Surrogate-model predictions

Task: estimate the surrogate HSE06 result for the Y_Si-O_i pair in diamond cubic Si.
Answer: fixed-charge binding energy (q = +1) 1.09 eV

Q: What does ML-HSE06 give for the In_Si substitutional defect directly beside the Si vacancy in hafnon, HfSiO4 (remark: shallow levels aren't counted)?
A: The transition level above valence band (-2/-5) is 3.44 eV.